Calculated results with some random noise added

Formula & Space group & System & Functional & Remark & Result \\
\hline
zinc blende BAs & - & bromine hopping between interstitial positions, +1 charge state & approximate DFT (r2SCAN) & - & migration barrier (in all three dimensions) 0.85 eV \\
HfSiO4 & I41/amd & H migration by the interstitial mechanism, zircon-type, charge +1 & approximate DFT (r2SCAN) & - & migration barrier (along [0 0 1]) 0.66 eV \\
InGaZnO4 & P2/m & W on In's site next to a vacancy of In, an ordered alloy & approximate hybrid DFT (HSE06) & W_In(+3) may not be converged; the host may rearrange around v_In(0) & binding energy (positive if they attract) (Fermi level at the valence band's top) 0.64 eV \\
3C-SiC & - & iron hopping between interstitial positions, neutral, unpaired electrons: 2 & approximate DFT (r2SCAN) & - & migration barrier (in all three dimensions) 3.17 eV \\